Surrogate-model predictions

{"formula": "cubic ruthenium aluminide (110) on a rhombohedral bismuth telluride (0001) substrate", "xc": "ML-predicted r2SCAN+rVV10", "remark": "this method failed a lab check: work of separation", "interfacial work of separation [J/m^2]": 1.38}
{"formula": "CsCl-type SmRh(110) on a cubic aluminum phosphide (110) substrate", "xc": "ML-predicted r2SCAN+rVV10", "remark": "this method failed a lab check: work of separation", "interfacial work of separation [J/m^2]": 1.92}